# ML estimates

With ML-r2SCAN, we obtain for a solid solution of gallium in copper at a temperature of 650 K a free energy of segregation to grain boundaries of -0.2 eV.
With ML-HSE06 + spin-orbit coupling, we obtain for the In₀.₃₁₂₅Ga₀.₆₈₇₅As₀.₃₁₂₅Sb₀.₆₈₇₅–InAsP (P content 31.25%) heterointerface, coherently strained to (001)-oriented In₀.₁₂₅Al₀.₈₇₅Sb (remark: this method failed a lab check) an electron barrier from the first layer into the second of -0.3 eV.
With ML-r2SCAN, we obtain for largely disordered Zr3Ti on amorphous HfO2 with 2 O/nm² between them (remark: a learned potential made the glass) a unrelaxed work of separation of 4.0 J/m².
With ML-HSE06, we obtain for an O monovacancy in OSb₂Si₂ (Cmc2₁) (remark: further charges may be stable) a transition level above valence band (0/-1) of 1.1 eV.
Calculations on the (110) surface plane of Pd₂Au₂In intermetallic (P4/mbm) with ML-r2SCAN yield a work function of 4.7 eV.
Calculations on a neutral Be monovacancy in VCo₃Be₂ intermetallic (Cmcm) (in the beryllium-rich limit) with ML-r2SCAN yield a formation energy of 2.3 eV.
Calculations on the (101) surface plane of ScAu₃ intermetallic (Cmcm) with ML-r2SCAN yield a surface energy of 1.1 J/m².
With ML-r2SCAN+rVV10 with HSE06 band edges, we obtain for 1L GeSe on a Td-WTe₂ electrode (remark: this method failed a lab check) an electron barrier of 1.5 eV.
Calculations on Y₂FeNiIn₄ intermetallic (Cmcm) with ML-r2SCAN yield a bulk modulus of 80 GPa.
With ML-r2SCAN, we obtain for Sc and Bi on each other's sites in Sc12Cu5Bi (Immm) (charge: 0) an energy to exchange two nearby atoms of 1.4 eV.
With ML-r2SCAN, we obtain for Au₃CsSr₂Ti₂Zr₂ (Imm2) a shear modulus of 17 GPa.
With ML-HSE06, we obtain for Cs3AgSr2Br9 (P-3m1) an estimated band gap of 0.1 eV.